crystal; symmetry; method; valence-band hole effective mass [m0]
KC3ON4H; C2/c; ML-r2SCAN meta-GGA; 9.3
ZnCu₃Pd₄F₂₄; C2/c, No. 15; ML-r2SCAN meta-GGA; 18.5
Fr2ZrSe3; Cmcm; ML-r2SCAN meta-GGA; 0.72
ordered Hf₀.₆Zr₀.₄GeSe₄; P4₂mc, No. 105; ML-r²SCAN+rVV10; 0.84
Ba5Er8Cu4O21; C2/m; ML-r2SCAN meta-GGA; 11.0
Rb2BaMgSb2; P-4m2; ML-r²SCAN+rVV10; 1.05
LaMnBiO₅; Pbcn, No. 60; ML-r²SCAN+U; 2.80
BaNb2O6; P-31m; ML-r2SCAN meta-GGA; 1.71
Ba₄BiAsF₂; P2/m, No. 10; ML-r²SCAN+rVV10; 0.84
Sr₇Bi₂₂O₄₀; Cm, No. 8; ML-r2SCAN meta-GGA; 5.0
RbInSiO4; P31c; ML-r2SCAN meta-GGA; 4.5
Fr₂ZnSe₂; Ibam, No. 72; ML-r²SCAN+rVV10; 2.23